Predictions of a model fitted to DFT (not first-principles results):

| crystal | method | remark | result |
|---|---|---|---|
| Ge/Al₀.₆₈₇₅Ga₀.₃₁₂₅As₀.₉₃₇₅P₀.₀₆₂₅ heterojunction, strained to Ge (110) | ML-HSE06+SOC | this method failed a lab check | VBO (Ge relative to Al₀.₆₈₇₅Ga₀.₃₁₂₅As₀.₉₃₇₅P₀.₀₆₂₅) 1.08 eV |
| Hg₀.₂₅Zn₀.₄₃₇₅Mg₀.₃₁₂₅S₀.₀₆₂₅Se₀.₅₆₂₅Te₀.₃₇₅/GaAs heterojunction, strained to Cd₀.₁₂₅Mg₀.₈₇₅Se (110) | ML-HSE06+SOC | this method failed a lab check | VBO (Hg₀.₂₅Zn₀.₄₃₇₅Mg₀.₃₁₂₅S₀.₀₆₂₅Se₀.₅₆₂₅Te₀.₃₇₅ relative to GaAs) -0.62 eV |
| Al0.125Ga0.875P/Al0.6875Ga0.3125P on GaP(001) | ML-HSE06+SOC | this method failed a lab check | VBO (Al₀.₁₂₅Ga₀.₈₇₅P relative to Al₀.₆₈₇₅Ga₀.₃₁₂₅P) 0.33 eV |
| Si₀.₃₇₅Ge₀.₆₂₅/Zn₀.₇₅Cd₀.₂₅S heterojunction, strained to Ge (110) | ML-HSE06+SOC | this method failed a lab check | VBO (Si₀.₃₇₅Ge₀.₆₂₅ relative to Zn₀.₇₅Cd₀.₂₅S) 1.80 eV |